Predictions of a model fitted to DFT for known or invented materials (not calculations).

crystalline V3Au deposited on a-ZrO2, with 7 O/nm² at the interface was studied in ML-DFT-r2SCAN (remark: a learned potential made the glass; this method failed a lab check), where its effective workfunction Φ_eff equals 4.0 eV.